Estimates, from a fitted model

Columns: ML-estimated band gap E_g [electronvolts]; ML-estimated volume per atom [Å³]; ML-estimated shear modulus [GPa]; ML-estimated Debye temperature Θ_D [kelvin]; ML-estimated bulk modulus [GPa]
Rb2PdSe8: 1.49, 29.2, 8.7, 155, 16.8
CsPrSe2: 2.92, 34.5, 20.6, 196, 35.6
Ba0.6Y0.09F2.4: 3.08, 15.52, 16.3, 238, 41.5
GdSb2ClO4: 2.30, 16.11, 37.8, 318, 73
GdSc3Fe4O12 (space group R32): 2.07, 10.99, 82, 564, 189
CaW0.1Tc0.9O3: 1.21, 11.62, 82, 513, 165
Fe1.08Ga0.92O3: 2.22, 10.33, 82, 584, 204
Cr0.8Al1.2O6Ba3: 2.76, 15.77, 47.0, 358, 100